At the ML-r2SCAN+rVV10 with HSE06 band edges level, Pt(001) on a rhombohedral perovskite-type LaAlO3(10−14) substrate shows an electron barrier height of 2.37 eV.
At the ML-r²SCAN level, Ba5MgGe12Pt6 (I-4m2) shows a bare plasma frequency ω_pl of 2.65 eV.